Values estimated by a neural network for possibly hypothetical materials (not simulated directly).

Crystal	Space group	Method	ΔHf [eV/atom]
AgAl2	I4/mmm, no. 139	ML-r2SCAN	0.0
NiCu3Zn5Sr2	Cm, no. 8	ML-r2SCAN	-0.2
Zn6Ag2Cu	Cmmm, no. 65	ML-r2SCAN	0.0
Al2CdAg2GeBi6	P63/mmc, no. 194	ML-r2SCAN+rVV10	0.1
Ba(VO)2(PO4)2·4H2O	P-1, no. 2	ML-r2SCAN+U	-2.0
Au2SnAlCa2Sr3	P4/mbm, no. 127	ML-r2SCAN	-0.6
B2MoO6	P-3m1, no. 164	ML-r2SCAN	-2.2
FeNi5Ge3	Pnma	ML-r2SCAN	-0.2
IrRhP	F-43m	ML-r2SCAN	-0.7
SnCa4Se5	I4, no. 79	ML-r2SCAN+rVV10	-1.9
V6FeCo2Si3	Cmmm	ML-r2SCAN	-0.4
PtNb2Se4S2	P-421m, no. 113	ML-r2SCAN+rVV10	-0.9
AlGa2ScCa4O10	P21/c, no. 14	ML-PBEsol	-2.9
CaZn7Te8O32	C2	ML-r2SCANh	-1.3
Mn10AgN2H6I4Cl2	P-1, no. 2	ML-r2SCAN+rVV10	-0.5
Pb3S2(SBa)2·Ba2S	P42/nmc	ML-vdW-DF-cx	-1.5
Ba2Ga4NiPd3Rh2	C2/m	ML-r2SCAN	-0.6
Ta24Ga3TcGe3Pd	R-3m, no. 166	ML-r2SCAN	-0.2
Al5RhZr	P4/mmm, no. 123	ML-r2SCAN	-0.7
SnAl2HgAs4	I-42m, no. 121	ML-r2SCAN	-0.3
Sc3Y2Ge4	P-42m, no. 111	ML-r2SCAN+rVV10	-0.9
SnMn2SiO6	P1, no. 1	ML-r2SCAN+U	-2.3
Sc2YLa	Amm2, no. 38	ML-r2SCAN	0.1
Be2Rb2Si6O15	Cmc21, no. 36	ML-r2SCAN	-3.0